These calculated values have been blurred a little, so none is exact

Q: What does approximate DFT-HSE06 give for the complex formed by a missing Al atom and a F atom occupying an O lattice site in theta-Al₂O₃?
A: The transition level above valence band (+1/0) is 1.16 eV.

Task: estimate the approximate DFT-HSE06 result for the complex formed by a missing Ga atom and a Te atom occupying a P lattice site in zinc-blende GaP.
Answer: transition level above valence band (0/-1) 0 eV

Q: What does approximate DFT-HSE06 give for the complex formed by a Ga atom occupying a Zr lattice site and a F atom occupying an O lattice site in monoclinic ZrO₂ in P2₁/c, monoclinic?
A: The transition level above valence band (0/-2) is 4.87 eV.

Task: estimate the approximate DFT-HSE06 result for the complex formed by an O atom occupying a N lattice site and a Mg atom occupying a B lattice site in BN in F4̄3m, cubic (remark: at or just beyond a band edge in HSE06).
Answer: transition level above valence band (0/-2) 6.39 eV

Q: What does approximate DFT-HSE06 give for C on Si's site next to interstitial H in 4H-SiC in P63mc?
A: The transition level above valence band (0/-1) is 3.07 eV.

Q: What does approximate DFT-HSE06 give for the complex formed by a Ta atom occupying a Hf lattice site and a Ga atom occupying a Hf lattice site in ordered Hf₀.₅Zr₀.₅O₂ in Pc, monoclinic (alloy in an ordered configuration)?
A: The transition level above valence band (0/-1) is 4.43 eV.

Task: estimate the approximate DFT-HSE06 result for the complex formed by a Sc atom occupying an Al lattice site and a C atom occupying a N lattice site in wurtzite AlN (remark: C_N–Sc_Al(+4) may not be converged).
Answer: transition level above valence band (+4/+3) 0.08 eV

Task: estimate the approximate DFT-HSE06 result for a N atom occupying an O lattice site in bixbyite In₂O₃ in Ia3̄, cubic.
Answer: transition level above valence band (+3/+2) 1.71 eV